Neural-network predictions for possibly hypothetical materials (not simulated directly)

Calculations on aluminum antimonide/AlPSb (68.75% Sb) (substrate: InP(001)) with ML-HSE06 + SOC (remark: this method failed a lab check) yield a barrier height for electrons going from AlSb to AlP₀.₃₁₂₅Sb₀.₆₈₇₅ of -0.07 eV. With ML-HSE06 + SOC, we obtain for GaN/In0.125Al0.5Ga0.375N on AlN(0001) (remark: this method failed a lab check) a barrier height for electrons going from GaN to In₀.₁₂₅Al₀.₅Ga₀.₃₇₅N of 0.11 eV. With ML-HSE06 + SOC, we obtain for InAsP (68.75% P)/AlGaAs (81.25% Al) (substrate: Al₀.₈₁₂₅Ga₀.₁₈₇₅Sb(001)) (remark: this method failed a lab check) a barrier height for electrons going from InAs₀.₃₁₂₅P₀.₆₈₇₅ to Al₀.₈₁₂₅Ga₀.₁₈₇₅As of 0.48 eV. Calculations on In0.25Ga0.75As0.8125P0.1875/ZnS0.4375Se0.1875Te0.375 on Ge(001) with ML-HSE06 + SOC (remark: this method failed a lab check) yield a barrier height for electrons going from In₀.₂₅Ga₀.₇₅As₀.₈₁₂₅P₀.₁₈₇₅ to ZnS₀.₄₃₇₅Se₀.₁₈₇₅Te₀.₃₇₅ of 0.47 eV. Calculations on In0.75Ga0.25As/In0.625Ga0.375As0.625P0.375 on AlSb(001) with ML-HSE06 + SOC (remark: this method failed a lab check) yield a barrier height for electrons going from In₀.₇₅Ga₀.₂₅As to In₀.₆₂₅Ga₀.₃₇₅As₀.₆₂₅P₀.₃₇₅ of 0.20 eV. With ML-HSE06 + SOC, we obtain for In0.5Al0.4375Ga0.0625P/HgS0.125Se0.875 on GaSb(001) (remark: this method failed a lab check) a barrier height for electrons going from In₀.₅Al₀.₄₃₇₅Ga₀.₀₆₂₅P to HgS₀.₁₂₅Se₀.₈₇₅ of -1.25 eV. Calculations on In₀.₁₂₅Al₀.₈₁₂₅Ga₀.₀₆₂₅Sb/InPSb (50% Sb) (substrate: GaSb(110)) with ML-HSE06 + SOC (remark: this method failed a lab check) yield a barrier height for electrons going from In₀.₁₂₅Al₀.₈₁₂₅Ga₀.₀₆₂₅Sb to InP₀.₅Sb₀.₅ of -0.82 eV. Calculations on gallium antimonide/GaAsSb (93.75% Sb) (substrate: GaSb(001)) with ML-HSE06 + SOC (remark: this method failed a lab check) yield a barrier height for electrons going from GaSb to GaAs₀.₀₆₂₅Sb₀.₉₃₇₅ of -0.10 eV. Calculations on GaAs0.375Sb0.625/InP0.875Sb0.125 on GaSb(001) with ML-HSE06 + SOC (remark: this method failed a lab check) yield a barrier height for electrons going from GaAs₀.₃₇₅Sb₀.₆₂₅ to InP₀.₈₇₅Sb₀.₁₂₅ of -0.10 eV. With ML-HSE06 + SOC, we obtain for InGaAs (87.5% In)/silicon (substrate: InP(001)) (remark: this method failed a lab check) a barrier height for electrons going from In₀.₈₇₅Ga₀.₁₂₅As to Si of 0.01 eV. With ML-HSE06 + SOC, we obtain for GaAsP (56.25% P)/GaAsP (37.5% P) (substrate: GaAs(110)) (remark: this method failed a lab check) a barrier height for electrons going from GaAs₀.₄₃₇₅P₀.₅₆₂₅ to GaAs₀.₆₂₅P₀.₃₇₅ of -0.07 eV. With ML-HSE06 + SOC, we obtain for Zn₀.₁₂₅Cd₀.₈₇₅S₀.₁₂₅Se₀.₈₇₅/cadmium sulfide (substrate: AlP(110)) (remark: this method failed a lab check) a barrier height for electrons going from Zn₀.₁₂₅Cd₀.₈₇₅S₀.₁₂₅Se₀.₈₇₅ to CdS of 0.05 eV. Calculations on zinc selenide/AlGaP (31.25% Al) (substrate: GaAs₀.₅P₀.₅(001)) with ML-HSE06 + SOC (remark: this method failed a lab check) yield a barrier height for electrons going from ZnSe to Al₀.₃₁₂₅Ga₀.₆₈₇₅P of -0.03 eV. Calculations on Hg₀.₅Zn₀.₅S₀.₀₆₂₅Se₀.₄₃₇₅Te₀.₅/ZnSTe (93.75% Te) (substrate: CdSe₀.₇₅Te₀.₂₅(110)) with ML-HSE06 + SOC (remark: this method failed a lab check) yield a barrier height for electrons going from Hg₀.₅Zn₀.₅S₀.₀₆₂₅Se₀.₄₃₇₅Te₀.₅ to ZnS₀.₀₆₂₅Te₀.₉₃₇₅ of 1.18 eV. With ML-HSE06 + SOC, we obtain for In₀.₁₈₇₅Ga₀.₈₁₂₅As₀.₃₁₂₅Sb₀.₆₈₇₅/In₀.₅₆₂₅Al₀.₁₂₅Ga₀.₃₁₂₅As (substrate: GaSb(110)) (remark: this method failed a lab check) a barrier height for electrons going from In₀.₁₈₇₅Ga₀.₈₁₂₅As₀.₃₁₂₅Sb₀.₆₈₇₅ to In₀.₅₆₂₅Al₀.₁₂₅Ga₀.₃₁₂₅As of -0.45 eV. Calculations on Al₀.₅₆₂₅Ga₀.₄₃₇₅As₀.₉₃₇₅P₀.₀₆₂₅/AlGaP (18.75% Al) (substrate: Ge(001)) with ML-HSE06 + SOC (remark: this method failed a lab check) yield a barrier height for electrons going from Al₀.₅₆₂₅Ga₀.₄₃₇₅As₀.₉₃₇₅P₀.₀₆₂₅ to Al₀.₁₈₇₅Ga₀.₈₁₂₅P of -0.34 eV. Calculations on GaAsP (56.25% P)/germanium (substrate: GaAs(001)) with ML-HSE06 + SOC (remark: this method failed a lab check) yield a barrier height for electrons going from GaAs₀.₄₃₇₅P₀.₅₆₂₅ to Ge of -0.22 eV. Calculations on AlAsP (68.75% P)/gallium arsenide (substrate: In₀.₀₆₂₅Ga₀.₉₃₇₅P(001)) with ML-HSE06 + SOC (remark: this method failed a lab check) yield a barrier height for electrons going from AlAs₀.₃₁₂₅P₀.₆₈₇₅ to GaAs of 0.50 eV. With ML-HSE06 + SOC, we obtain for AlGaAs (43.75% Al)/In₀.₂₅Al₀.₇₅As₀.₈₇₅Sb₀.₁₂₅ (substrate: In₀.₆₂₅Al₀.₃₇₅As(001)) (remark: this method failed a lab check) a barrier height for electrons going from Al₀.₄₃₇₅Ga₀.₅₆₂₅As to In₀.₂₅Al₀.₇₅As₀.₈₇₅Sb₀.₁₂₅ of 0.22 eV. Calculations on In₀.₅Al₀.₃₇₅Ga₀.₁₂₅As₀.₁₂₅P₀.₈₇₅/InAlAs (6.25% In) (substrate: In₀.₆₂₅Al₀.₃₇₅P(110)) with ML-HSE06 + SOC (remark: this method failed a lab check) yield a barrier height for electrons going from In₀.₅Al₀.₃₇₅Ga₀.₁₂₅As₀.₁₂₅P₀.₈₇₅ to In₀.₀₆₂₅Al₀.₉₃₇₅As of -0.06 eV. Calculations on InGaAs (6.25% In)/ZnSSe (50% Se) (substrate: ZnS₀.₉₃₇₅Se₀.₀₆₂₅(001)) with ML-HSE06 + SOC (remark: this method failed a lab check) yield a barrier height for electrons going from In₀.₀₆₂₅Ga₀.₉₃₇₅As to ZnS₀.₅Se₀.₅ of 0.17 eV. Calculations on In₀.₁₈₇₅Al₀.₈₁₂₅As₀.₁₈₇₅Sb₀.₈₁₂₅/In₀.₇₅Al₀.₁₂₅Ga₀.₁₂₅As₀.₈₇₅P₀.₁₂₅ (substrate: InAs(001)) with ML-HSE06 + SOC (remark: this method failed a lab check) yield a barrier height for electrons going from In₀.₁₈₇₅Al₀.₈₁₂₅As₀.₁₈₇₅Sb₀.₈₁₂₅ to In₀.₇₅Al₀.₁₂₅Ga₀.₁₂₅As₀.₈₇₅P₀.₁₂₅ of -1.16 eV. With ML-HSE06 + SOC, we obtain for indium arsenide/In₀.₁₂₅Al₀.₅Ga₀.₃₇₅Sb (substrate: In₀.₈₁₂₅Al₀.₁₈₇₅As(001)) (remark: this method failed a lab check) a barrier height for electrons going from InAs to In₀.₁₂₅Al₀.₅Ga₀.₃₇₅Sb of 1.26 eV. With ML-HSE06 + SOC, we obtain for InGaAs (81.25% In)/In₀.₆₂₅Al₀.₃₇₅As₀.₄₃₇₅P₀.₅₆₂₅ (substrate: InP(001)) (remark: this method failed a lab check) a barrier height for electrons going from In₀.₈₁₂₅Ga₀.₁₈₇₅As to In₀.₆₂₅Al₀.₃₇₅As₀.₄₃₇₅P₀.₅₆₂₅ of 0.73 eV. With ML-HSE06 + SOC, we obtain for In₀.₄₃₇₅Ga₀.₅₆₂₅As₀.₅Sb₀.₅/aluminum arsenide (substrate: Al₀.₈₁₂₅Ga₀.₁₈₇₅Sb(001)) (remark: this method failed a lab check) a barrier height for electrons going from In₀.₄₃₇₅Ga₀.₅₆₂₅As₀.₅Sb₀.₅ to AlAs of 0.40 eV. Calculations on HgCdS (50% Hg)/GaAsSb (18.75% Sb) (substrate: GaAs(001)) with ML-HSE06 + SOC (remark: this method failed a lab check) yield a barrier height for electrons going from Hg₀.₅Cd₀.₅S to GaAs₀.₈₁₂₅Sb₀.₁₈₇₅ of 0.98 eV. With ML-HSE06 + SOC, we obtain for Hg₀.₄₃₇₅Zn₀.₅₆₂₅S₀.₅Se₀.₅/AlGaAs (50% Al) (substrate: Si₀.₂₁₈₇₅Ge₀.₇₈₁₂₅(001)) (remark: this method failed a lab check) a barrier height for electrons going from Hg₀.₄₃₇₅Zn₀.₅₆₂₅S₀.₅Se₀.₅ to Al₀.₅Ga₀.₅As of 1.13 eV. Calculations on AlPSb (68.75% Sb)/In₀.₆₈₇₅Al₀.₃₁₂₅As₀.₄₃₇₅Sb₀.₅₆₂₅ (substrate: In₀.₂₅Al₀.₇₅Sb(001)) with ML-HSE06 + SOC (remark: this method failed a lab check) yield a barrier height for electrons going from AlP₀.₃₁₂₅Sb₀.₆₈₇₅ to In₀.₆₈₇₅Al₀.₃₁₂₅As₀.₄₃₇₅Sb₀.₅₆₂₅ of -0.23 eV. Calculations on AlGaP (56.25% Al)/GaAsP (68.75% P) (substrate: GaAs(110)) with ML-HSE06 + SOC (remark: this method failed a lab check) yield a barrier height for electrons going from Al₀.₅₆₂₅Ga₀.₄₃₇₅P to GaAs₀.₃₁₂₅P₀.₆₈₇₅ of 0.16 eV. With ML-HSE06 + SOC, we obtain for InAlP (68.75% In)/InAlAs (18.75% In) (substrate: In₀.₃₇₅Al₀.₆₂₅As(001)) (remark: this method failed a lab check) a barrier height for electrons going from In₀.₆₈₇₅Al₀.₃₁₂₅P to In₀.₁₈₇₅Al₀.₈₁₂₅As of 0.03 eV. With ML-HSE06 + SOC, we obtain for GaAs0.5625Sb0.4375/Al0.1875Ga0.8125As0.5P0.5 on GaAs(001) (remark: this method failed a lab check) a barrier height for electrons going from GaAs₀.₅₆₂₅Sb₀.₄₃₇₅ to Al₀.₁₈₇₅Ga₀.₈₁₂₅As₀.₅P₀.₅ of 0.09 eV. Calculations on Al₀.₁₈₇₅Ga₀.₈₁₂₅As₀.₂₅Sb₀.₇₅/CdSTe (37.5% Te) (substrate: InP(001)) with ML-HSE06 + SOC (remark: this method failed a lab check) yield a barrier height for electrons going from Al₀.₁₈₇₅Ga₀.₈₁₂₅As₀.₂₅Sb₀.₇₅ to CdS₀.₆₂₅Te₀.₃₇₅ of -0.68 eV.